ML estimates for known or invented materials

Formula  Symmetry  System  Method  Remark  Result
amorphous germanium-antimony-sulfur (22 at.% Ge, 34 at.% Sb and 44 at.% S)  -  -  ML-r2SCAN with HSE06's shift  a learned potential made the glass; this method failed a lab check  predicted E_g (Tauc) 0.76 eV
tetragonal Hg2SnGeP4  I-4, tetragonal  at 300 kelvin  ML-DFT (r2SCAN)  -  lattice thermal conductivity without isotope scattering 2.09 W/mK
rhombohedral Li5Sm21B14N29  R3m, rhombohedral  -  ML-DFT (PBEsol)  -  incompressibility 148 GPa
Sr3Cr2O8  P1  -  ML-r2SCAN+U  -  electron effective mass m* 8.7 m_0
Hf(0001) deposited on VB(101) (CrB structure)  -  -  ML-r2SCAN+rVV10  this method failed a lab check  ideal work of separation (W_sep) 4.64 J/m2
Li4Pd3Ga  R3m  (11-20) surface  ML-DFT (r2SCAN)  -  surface energy γ 0.95 J/m2
hexagonal indium boride (InB2)  P6/mmm, hexagonal  -  ML-DFT (r2SCAN)  -  electron-phonon resistivity at 300 K 5.3 μΩ-cm
trigonal Sr2Ti4V2Zn4O19  P-3c1, trigonal  -  ML-hybrid DFT (HSE06)  without LO-TO splitting  top zone-centre optical mode 870 cm⁻¹